# Estimates from a network trained on simulations

Within ML-DFT (r2SCAN), NiFe7MnGe6B2 (Cmme) (remark: without LO-TO splitting) is found to have an ω_max(Γ) of 650 cm-1. Within ML-r²SCAN+rVV10 with HSE06 band edges, monolayer h-BN on Sc(0001) (remark: this method failed a lab check) is found to have an electron Schottky barrier of 1.57 eV. Substitutional lithium on the magnesium site (LiMg) in SnMgAsP (I212121) was studied in ML-hybrid DFT (HSE06) (remark: further charges may be stable), where its (0/−1) thermodynamic transition level above the valence band edge equals 0.05 eV. the interface of GaAs1−xSbx (x = 0.9375) with AlAs1−xSbx (x = 0.5), (110) orientation, at the in-plane lattice constant of In0.41Al0.59As was studied in ML-HSE06 + spin-orbit coupling (remark: this method failed a lab check), where its conduction band discontinuity ΔE_c (positive if higher in AlAs0.5Sb0.5) equals 0.08 eV. Within an ML model of the study of adsorption in HSE06+D4 (starting from r²SCAN+rVV10's structures), the (001) surface of NiIr3O8 (Immm) is found to have a HSE06-D4 adsorption energy of CO of -2.00 eV. the Sc (0001)/1L-BiOCl junction was studied in ML-r²SCAN+rVV10, where its unrelaxed separation energy per unit area equals 5.37 J/m^2. Within ML-DFT (r2SCAN), the Ga6Ge4O15(10-11) surface (P3) is found to have a specific surface energy of 0.95 J/m^2. melt-quenched amorphous As39S9Si7Te45 was studied in an ML model of a learned potential, where its mass density (ρ) equals 4.79 g/cm³. Within ML-r²SCAN+rVV10, Bi2Cd2Rb5CsTe8 (P-1) (at 300 kelvin) is found to have a lattice thermal conductivity κ_l in the absence of isotopic disorder of 0.265 W/(m·K). Within ML-DFT (r2SCAN), melt-quenched amorphous N17Ta83 (remark: a learned potential made the glass; the modulus is about 15% above a fully relaxed glass's) is found to have an elastic modulus of 187 GPa. In on Cd's site in CdZn4O5 (I-4m2) was studied in ML-hybrid DFT (HSE06) (remark: further charges may be stable), where its (+1/0) thermodynamic transition level above the valence band edge equals 1.87 eV. Sn2AgF12 (P-1) was studied in ML-r²SCAN+rVV10, where its shear modulus G equals 14.5 GPa. Within ML-DFT (r2SCAN), YCaGe4N7 (P63mc) (at 300 kelvin) is found to have a lattice thermal conductivity κ_l in the absence of isotopic disorder of 9.7 W/(m·K). HfBa2O4 (I4/mmm) was studied in ML-r²SCAN0, where its static dielectric constant equals 25.6. Within ML-vdW-DF-cx, TiNSe4 (Cm) is found to have a predicted bandgap of 0.00 eV. Within ML-DFT (r2SCAN), Sc2Ca5O8 (Pbcm) is found to have a predicted bandgap of 4.01 eV.